A fitted model's guesses for possibly hypothetical materials (not calculations)

ML-r2SCAN+rVV10 predicts that Mn₆GePo₄ (P4/nmm) has a bulk modulus of 23.7 GPa.